Machine-learning estimates, not calculations

formula  functional  remark  result
tetragonal TiAl(110)/cubic CoGa(111) interface  ML-r²SCAN+rVV10  -  ideal work of separation (W$_{sep}$) 4.21 J m⁻²
orthorhombic Ir$_{2}$Si(001)/orthorhombic SrNbO$_{3}$(101) interface  ML-r²SCAN+rVV10  -  ideal work of separation (W$_{sep}$) 2.65 J m⁻²
Ccce AuSn4(010) on Fm-3m CaO(100)  ML-r²SCAN+rVV10  this method failed a lab check: work of separation  ideal work of separation (W$_{sep}$) 0.66 J m⁻²
hexagonal InN(10$\bar{1}$0)/tetragonal BaMoO$_{4}$(101) interface  ML-r²SCAN+rVV10  -  ideal work of separation (W$_{sep}$) 0.9 J m⁻²
Li(110) deposited on WSi$_{2}$(101)  ML-r²SCAN+rVV10  this method has passed no lab check, and failed one on pairs that react  separation work 2.28 J m⁻²
cubic TaIr$_{3}$(111)/cubic TmMg(110) interface  ML-r²SCAN+rVV10  -  ideal work of separation (W$_{sep}$) 3.95 J m⁻²
Li(110) deposited on Al-terminated AlB$_{2}$(0001)  ML-r²SCAN+rVV10  this method has passed no lab check, and failed one on pairs that react  separation work 1.55 J m⁻²
P63/mmc ZrNi3(0001) on Pm-3m PrB6(111)  ML-r²SCAN+rVV10  -  ideal work of separation (W$_{sep}$) 2.79 J m⁻²
tetragonal TiAl(001)/triclinic HfZrO$_{4}$(001) [baddeleyite (001)] interface  ML-r²SCAN+rVV10  this method failed a lab check: work of separation  ideal work of separation (W$_{sep}$) 2.86 J m⁻²
P213 RhSi(110) on Fm-3m KH(100)  ML-r²SCAN+rVV10  this method failed a lab check: work of separation  ideal work of separation (W$_{sep}$) 0.8 J m⁻²
P-6m2 MoP(10-11) on Pmmn TaNi3(001)  ML-r²SCAN+rVV10  -  ideal work of separation (W$_{sep}$) 4.67 J m⁻²
delafossite PtCoO$_{2}$(11$\bar{2}$0)/orthorhombic FeSe$_{2}$(001) interface  ML-r²SCAN+rVV10  this method failed a lab check: work of separation  ideal work of separation (W$_{sep}$) 1.83 J m⁻²